Estimates from a network trained on simulations for possibly hypothetical materials (not calculations).

According to ML-r²SCAN, orthorhombic SnCu$_{2}$Te$_{3}$ [Pnma, no. 62] has a cohesive energy of 3.11 eV/atom.

According to ML-r2SCAN with spin–orbit coupling, monoclinic VScCa$_{2}$N$_{4}$ [P2/m, no. 10] has a valence spin splitting coefficient α of 0.0000 eV Å.

According to ML-r2SCAN+rVV10 and r2SCAN, monoclinic CuGa$_{5}$Te$_{10}$Se$_{4}$ [P2, no. 3] has a highest polar longitudinal frequency of 260 cm-1.

At the ML-r²SCAN level, orthorhombic CuFe$_{5}$Sc$_{6}$ [Immm, no. 71] shows a transverse sound speed of 2.47 km/s.

At the ML-r²SCAN level, Rh2InAl3 [P4/mmm] shows a density of 7.10 g/cm³.

At the ML-r²SCAN level, orthorhombic Hf$_{4}$Nd$_{4}$BN$_{5}$ [Imm2, no. 44] shows a Debye temperature of the mean phonon frequency of 513 K.

According to ML-r2SCAN+rVV10 shifted to the HSE06 gap, monoclinic Si$_{3}$H$_{14}$F$_{2}$N$_{2}$O$_{13}$S$_{2}$U$_{2}$ [P2$_{1}$, no. 4] has an efficiency of an ideal solar cell 0.5 μm thick by direct absorption of 0.1 %.

According to ML-r²SCAN, rhombohedral Ti$_{2}$Cu$_{7}$Ba$_{3}$ [R$\bar{3}$m, no. 166] has a longitudinal sound speed of 3.44 km/s.